Machine-learning estimates, not calculations

1. wurtzite AlN, La_Al-O_i complex: surrogate HSE06 binding energy (positive if they attract) (La_Al(+1) + O_i(+1) → La_Al–O_i(+2)) 0.62 eV
2. polar orthorhombic HfO2 [Pca21], Be_Hf substitutional defect directly beside La occupying one Hf site: ML-HSE06 binding energy (positive if they attract) (Fermi level at the host's own trapped hole's level) 1.23 eV